# Approximate values from a learned model for real and hypothetical materials

Calculations on the (100) surface of LaNi3 in P-4m2 with ML-r²SCAN yield an E_surf of 1.31 J/m².

With ML-r²SCAN, we obtain for the (10-11) surface of SrZn2 in P6/mmm an E_surf of 0.67 J/m².

Calculations on the (211) surface of CoZn4 in P213 with ML-r²SCAN yield an E_surf of 1.28 J/m².

Calculations on the (301) surface of ZrCCu in Imma with ML-r²SCAN yield an E_surf of 1.85 J/m².

With ML-r²SCAN, we obtain for the (001) surface of Ti4AuIn3 in P4/mmm an E_surf of 1.57 J/m².

With ML-r²SCAN, we obtain for the (10-11) surface of TmCo10Si12 in R-3c an E_surf of 1.93 J/m².

With ML-r²SCAN, we obtain for the (001) surface of WCrSe6 in P21 an E_surf of 0.07 J/m².

With ML-r²SCAN, we obtain for the (011) surface of AlPd3Th2 in Imma an E_surf of 1.33 J/m².

With ML-r²SCAN, we obtain for the (100) surface of Hf9Zr4Sc3N9 in P-421m an E_surf of 1.75 J/m².

With ML-r²SCAN, we obtain for the (0001) surface of SrPd2Ga3 in P6/mmm an E_surf of 1.19 J/m².

With ML-r²SCAN, we obtain for the (11-20) surface of Ga2In3 in P-3m1 an E_surf of 0.38 J/m².

Calculations on the (3-1-21) surface of ScSn3O6 in R-3 with ML-r²SCAN yield an E_surf of 0.49 J/m².